Estimates, from a fitted model

For each compound: ML-estimated bulk modulus B [GPa]; ML-estimated thermal conductivity [W/(m K)]
NdMnIr2GeC4 | 179 6.6
Ga2ReO5 | 181 5.9
Sb0.539Nb3O2.8Te1.2 (P6_3/m) | 123 3.16
CoPbS2O6 | 46.7 1.62
Pd0.5W0.5 | 266 43.2
CsC2BiO6 | 28.1 0.95
Mg2.9Y0.1Sb2 | 39.8 1.50
Ga0.7125Fe0.2375Mn0.045Cd0.005CO3 | 104 3.93
NaOsS3 | 51 3.43
Eu3SbO3 | 60 1.36
NbTl2Cl6 | 19.0 0.56
Cs0.85Rb0.15Br | 15.6 0.66
Ta0.01Ti0.99 (Fm-3m) | 104 20.6
ErCu3.8Ga8.2 | 101 28.4
HSe | 9.1 2.20
Ta3.1Sb0.9 | 193 7.9
Dy2Pb2O7 | 167 1.63
Al2P | 74 36.5
Rh0.9Pt0.1As | 171 5.6
Cr6Se | 133 6.1
Sr3Al10Rh10 | 123 27.1
YO6 | 27.9 1.86
Ga7Co3 | 128 16.4
Sr2TiCu4O8 | 112 2.00